Estimates, from a fitted model

# ML-estimated energy gap [electronvolts]; ML-estimated volume per atom [Å³ per atom]; ML-estimated room-temperature thermal conductivity [W/(m K)]; ML-estimated polycrystalline bulk modulus [GPa]; ML-estimated Debye temperature [kelvins]
lanthanum cadmium oxide (La2CdO4) = 3.9, 16.2, 2.38, 112, 344
LiB14Au = 1.6, 8.3, 27.3, 173, 881
Al3NdTeO9 = 4.9, 10.8, 3.52, 181, 593
ScTe5AlNi2 [Cmc21] = 0.36, 25, 1.43, 42.6, 210
yttrium tantalum niobium oxide (YTa0.6Nb0.4O4) = 4.5, 12.3, 2.70, 168, 468
BaVNO2 = 2.0, 16.3, 2.49, 62, 314
Ca0.75Sr0.25SO4 [P6222] = 7.7, 14.7, 2.36, 48.8, 400
K3YCl6 = 6.5, 31, 1.37, 16.5, 207